| crystal | symmetry | system | method | remark | result |
|---|---|---|---|---|---|
| Ba1 F1 La1 Zn1 | #129 | - | ML-r2SCAN+rVV10 | - | formation enthalpy -1.62 eV per atom |
| junction between GaAs0.125Sb0.875 and In0.375Al0.625As0.5Sb0.5, (001) orientation, at the in-plane lattice constant of GaSb | - | - | ML-HSE06 + SOC | this method failed a lab check | CBM of In0.375Al0.625As0.5Sb0.5 relative to GaAs0.125Sb0.875 0.27 eV |
| NaBiGeS4 | P4/nnc | (110) surface | ML-r2SCAN | - | E_vac − E_VBM 5.42 eV |
| 1L InSe on a MoSi2(110) electrode | - | - | ML-r2SCAN+rVV10 with HSE06 band edges | this method failed a lab check | barrier height Φ_Bn 0.24 eV |
| amorphous SiO2/HfO2 with a mixed-oxide dipole layer (75% Ba, 25% Na) | - | - | ML-r2SCAN | a learned potential made the glass; this method failed a lab check; the HfO2 is largely crystalline | V_th shift -1.452 V |
| amorphous Hf94Al6 oxynitride with 45% N | - | - | ML-r2SCAN+rVV10 | a learned potential made the glass | Young modulus 167 GPa |
| amorphous Ti0.63Lu0.37OxNy (N/(N+O) = 0.13) | - | - | ML-r2SCAN with HSE06's shift | a learned potential made the glass; this method failed a lab check | predicted E_g (Tauc) 3.68 eV |
| amorphous As12Ge36S52 | - | - | ML-r2SCAN | a learned potential made the glass | static dielectric constant 10.7 |
| SrHPO4·2H2O | Cc | - | ML-HSE06 | - | electronic part of the relative permittivity (ε_el) 2.39 |
| Al4 Fe1 N6 Pt1(0001) slab | #160 | - | ML-PBEsol | - | surface energy γ 1.74 J/m^2 |
| GdVO4(110)/YTaO4(11-1) | - | - | ML-r2SCAN+rVV10 | this method failed a lab check | work per unit area to separate the interface into two free surfaces 1.58 J/m^2 |
| amorphous As4Se96 | - | - | ML-r2SCAN with HSE06's shift | a learned potential made the glass; this method failed a lab check | predicted E_g (Tauc) 1.48 eV |
| Ca1 Cu1 Rh1 S4(101) slab | #74 | - | ML-r2SCAN | - | vacuum work function 3.96 eV |
| YbIn(110)/ZrAl3(001) | - | - | ML-r2SCAN+rVV10 | this method failed a lab check | work per unit area to separate the interface into two free surfaces 2.17 J/m^2 |
| Hf3 O1(11-26) slab | #167 | - | ML-r2SCAN | - | vacuum work function 3.43 eV |
| NaAgGeWN4 | I-4 | - | ML-r2SCAN | - | formation enthalpy -0.21 eV per atom |
| two-layer CrWS4 slab | - | - | ML-r2SCAN+rVV10 | this method failed a lab check | energy per unit area required to separate the layers 0.352 J/m^2 |
| O20 Si8 Sr2 Th1 | #97 | Nb dopant on a Th site | ML-DD-RSH-CAM | further charges may be stable | (+1/0) thermodynamic transition level above the valence band edge 4.10 eV |
| SnO2(100) covered by RbI(110) | - | - | ML-r2SCAN+rVV10 with HSE06 band edges | - | VBM of RbI relative to SnO2 1.31 eV |
| junction between Si0.46875Ge0.53125 and Si0.65625Ge0.34375, (110) orientation, at the in-plane lattice constant of Si | - | - | ML-HSE06 + SOC | this method failed a lab check | VBM of Si0.46875Ge0.53125 relative to Si0.65625Ge0.34375 0.20 eV |
| cubic zinc hexafluorozirconate | - | Zn antisite on the F site | ML-r2SCAN with HSE06 band edges | further charges may be stable | (0/-1) thermodynamic transition level above the valence band edge 6.44 eV |
| Pb1 S6 Se1 Sr1 Ti1 | #2 | - | ML-r2SCAN | - | predicted band gap 1.23 eV |
| amorphous Sc0.41Si0.31Ta0.28O1.935 | - | - | ML-r2SCAN | a learned potential made the glass | energy of formation (E_form) -3.20 eV per atom |
| junction between La0.5Bi0.5Al0.75Sc0.25O3 and NaSbO3, (001) orientation, at the in-plane lattice constant of Sr0.5Pb0.5Ti0.75Ge0.25O3 | - | - | an ML model of a dielectric-dependent hybrid + SOC | this method failed a lab check | CBM of NaSbO3 relative to La0.5Bi0.5Al0.75Sc0.25O3 -1.97 eV |